Note: every value here is a machine-learned estimate of the named method's result; none was calculated or measured. Some random noise has been added.

ML-estimated r2SCAN meta-GGA predicts the segregation energy (minimum dopant energy over interface sites minus its energy within the semiconductor) for the C_i defect at the NbCr2 (relaxed from COD 1524739)/silicon(001) interface (remark: an idealized interface) to be about -2.2 eV.
Next is Sn substituting for Si at the boundary between silicon(001) and a film of hafnium (hcp) (remark: an idealized interface), where ML-estimated r2SCAN meta-GGA puts the best-site segregation energy at 0.0 eV.
Applied to substitutional S at the interface that silicon(111) forms with titanium nitride (remark: an idealized interface), ML-estimated r2SCAN meta-GGA gives the segregation energy as -3.2 eV.
For a single B interstitial at the boundary between silicon(111) and a film of yttrium (remark: an idealized interface), we find the ML-estimated r2SCAN meta-GGA interfacial dopant segregation energy to be about -4.7 eV.
System: the calcium (fcc)/SiGe(001) heterointerface hosting B on a host lattice site (remark: an idealized interface); functional: ML-estimated r2SCAN meta-GGA; energy of segregation (dopant at the optimal interface site minus dopant in the semiconductor): -0.4 eV.
Here the dopant segregation energy for Co at an interstitial site where V3Pt meets germanium(111) (remark: an idealized interface) is given by ML-estimated r2SCAN meta-GGA as -1.5 eV.
With exchange and correlation described by ML-estimated r2SCAN meta-GGA, the dopant segregation energy for the a-Al2Hf2O7/silicon(001) interface with substitutional Sn (remark: an idealized interface; a learned potential made the glass) is 0.1 eV.
With the ML-estimated r2SCAN meta-GGA functional, the segregation energy per dopant atom for Fe at an interstitial site at the plane of contact between a-Hf0.5Zr0.5O1.45N0.36 and silicon(001) (remark: an idealized interface; a learned potential made the glass) works out to about -0.66 eV.
Method: ML-estimated r2SCAN meta-GGA; property: interface segregation energy (referenced to the dopant inside the semiconductor, negative if the best interface site attracts it); structure: a substitutional Sn atom placed at the titanium aluminide (L10)-on-silicon(111) interface (remark: an idealized interface); value: -0.34 eV.
As for the As_Si substitutional defect at the buried interface of nickel germanide (MnP type)-covered SiGe(001) (remark: an idealized interface), the segregation energy (final minus initial energy as the dopant leaves the semiconductor interior for the best interface site) with ML-estimated r2SCAN meta-GGA comes out at -1.1 eV.
